Output of a DFT surrogate for possibly hypothetical materials.

crystal	theory	remark	barrier height for holes going from the first layer to the second layer [eV]
junction between Sr$_{0.5}$Pb$_{0.5}$Zr$_{0.75}$Ti$_{0.25}$O$_{3}$ and LaScO$_{3}$ grown on Ba$_{0.5}$Sr$_{0.5}$HfO$_{3}$(001)	an ML model of a dielectric-dependent hybrid with spin–orbit coupling	this method failed a lab check	0.77
KNbO3/KNb0.75Sb0.25O3 on La0.5Bi0.5LuO3(001)	an ML model of a dielectric-dependent hybrid with spin–orbit coupling	this method failed a lab check	0.27
BaSnO3/Ca0.5Pb0.5ZrO3 on PbHf0.75Ti0.25O3(001)	an ML model of a dielectric-dependent hybrid with spin–orbit coupling	this method failed a lab check	-1.63
junction between β-Ga$_{0.75}$Al$_{1.25}$O$_{3}$ and β-Al$_{0.5}$In$_{0.25}$Ga$_{1.25}$O$_{3}$ grown on β-Ga$_{2}$O$_{3}$($\bar{2}$01)	an ML model of a dielectric-dependent hybrid with spin–orbit coupling	this method failed a lab check	-0.42
PbSnO3/SrZrO3 on SrZrO3(001)	an ML model of a dielectric-dependent hybrid with spin–orbit coupling	this method failed a lab check	0.97
LaxBi1−xScO3 (x = 0.5)–potassium tantalate heterointerface on a (001) BiAl0.25Sc0.75O3 substrate	an ML model of a dielectric-dependent hybrid with spin–orbit coupling	this method failed a lab check	1.09
junction between β-Al$_{1.25}$In$_{0.5}$Ga$_{0.25}$O$_{3}$ and β-Ga$_{2}$O$_{3}$ grown on β-Al$_{0.5}$In$_{0.25}$Ga$_{1.25}$O$_{3}$($\bar{2}$01)	an ML model of a dielectric-dependent hybrid with spin–orbit coupling	this method failed a lab check	0.07
junction between PbTiO$_{3}$ and AgNbO$_{3}$ grown on Ba$_{0.5}$Sr$_{0.5}$HfO$_{3}$(001)	an ML model of a dielectric-dependent hybrid with spin–orbit coupling	this method failed a lab check	0.26
junction between β-Al$_{0.25}$In$_{0.25}$Ga$_{1.5}$O$_{3}$ and β-In$_{0.5}$Al$_{1.5}$O$_{3}$ grown on β-Ga$_{2}$O$_{3}$(010)	an ML model of a dielectric-dependent hybrid with spin–orbit coupling	this method failed a lab check	0.24
junction between BaSnO$_{3}$ and SrHfO$_{3}$ grown on Sr$_{0.5}$Pb$_{0.5}$TiO$_{3}$(001)	an ML model of a dielectric-dependent hybrid with spin–orbit coupling	this method failed a lab check	-0.26
La0.5Y0.5GaO3/Sr0.5Pb0.5TiO3 on Ba0.5Sr0.5HfO3(001)	an ML model of a dielectric-dependent hybrid with spin–orbit coupling	this method failed a lab check	-0.84
β-Ga2O3/β-Al0.25Ga1.75O3 on β-Al0.75In0.5Ga0.75O3(010)	an ML model of a dielectric-dependent hybrid with spin–orbit coupling	this method failed a lab check	-0.03
β-Al1.5In0.25Ga0.25O3/β-Al0.75In0.5Ga0.75O3 on β-In0.5Ga1.5O3(−201)	an ML model of a dielectric-dependent hybrid with spin–orbit coupling	this method failed a lab check	-0.37
β-Al0.75Ga1.25O3/β-Al1.5In0.5O3 on β-Al0.5In0.5GaO3(001)	an ML model of a dielectric-dependent hybrid with spin–orbit coupling	this method failed a lab check	0.29
junction between Na$_{0.5}$K$_{0.5}$TaO$_{3}$ and BaSnO$_{3}$ grown on KNbO$_{3}$(001)	an ML model of a dielectric-dependent hybrid with spin–orbit coupling	this method failed a lab check	0.34
junction between Sr$_{0.5}$Pb$_{0.5}$Zr$_{0.5}$Hf$_{0.5}$O$_{3}$ and LaScO$_{3}$ grown on CaZr$_{0.75}$Ti$_{0.25}$O$_{3}$(001)	an ML model of a dielectric-dependent hybrid with spin–orbit coupling	this method failed a lab check	0.80
junction between NaSbO$_{3}$ and PbHfO$_{3}$ grown on KTa$_{0.25}$Nb$_{0.75}$O$_{3}$(001)	an ML model of a dielectric-dependent hybrid with spin–orbit coupling	this method failed a lab check	-1.35
KNbO3/AgNbO3 on LSAT(001)	an ML model of a dielectric-dependent hybrid with spin–orbit coupling	this method failed a lab check	-1.02
junction between β-Al$_{1.25}$In$_{0.25}$Ga$_{0.5}$O$_{3}$ and β-Al$_{0.75}$In$_{0.5}$Ga$_{0.75}$O$_{3}$ grown on β-AlGaO$_{3}$($\bar{2}$01)	an ML model of a dielectric-dependent hybrid with spin–orbit coupling	this method failed a lab check	-0.45
junction between β-Ga$_{1.25}$Al$_{0.75}$O$_{3}$ and β-Ga$_{1.75}$In$_{0.25}$O$_{3}$ grown on β-Al$_{2}$O$_{3}$(010)	an ML model of a dielectric-dependent hybrid with spin–orbit coupling	this method failed a lab check	-0.01
junction between NaTaO$_{3}$ and K$_{0.5}$Ag$_{0.5}$Ta$_{0.5}$Nb$_{0.5}$O$_{3}$ grown on LaAlO$_{3}$(001)	an ML model of a dielectric-dependent hybrid with spin–orbit coupling	this method failed a lab check	-0.99
junction between BaZrO$_{3}$ and Ba$_{0.5}$Sr$_{0.5}$Hf$_{0.75}$Ti$_{0.25}$O$_{3}$ grown on LaScO$_{3}$(001)	an ML model of a dielectric-dependent hybrid with spin–orbit coupling	this method failed a lab check	-0.13
junction between KNbO$_{3}$ and La$_{0.5}$Bi$_{0.5}$Sc$_{0.5}$Lu$_{0.5}$O$_{3}$ grown on SrSnO$_{3}$(001)	an ML model of a dielectric-dependent hybrid with spin–orbit coupling	this method failed a lab check	-0.70
CaZr0.5Sn0.5O3/Ba0.5Sr0.5Zr0.75Sn0.25O3 on PrScO3(001)	an ML model of a dielectric-dependent hybrid with spin–orbit coupling	this method failed a lab check	-0.07